Task: estimate the ML-r2SCAN+rVV10 result for the ThH2-structured Pt2Si(100)–Ni(111) interface (remark: this method failed a lab check).
Answer: work of separation W_sep 3.65 J/m^2